Rough figures, taken from calculations and perturbed at random

Within approximate DFT-r2SCAN, V_Al-mediated Hf_Al diffusion in zinc-blende AlAs (doubly negative) is found to have a migration barrier in all three dimensions of 1.82 eV. C hopping between interstitial positions in zinc-blende GaSb (net charge 0) was studied in approximate DFT-r2SCAN, where its migration barrier in all three dimensions equals 0.25 eV. V_O-mediated S_O diffusion in rutile SnO2 (doubly positive) was studied in approximate DFT-HSE06, where its migration barrier along [0 0 1] equals 2.21 eV. Au hopping between interstitial positions in rutile GeO2 (triply positive) was studied in approximate DFT-r2SCAN, where its migration barrier along [0 0 1] equals 0.82 eV.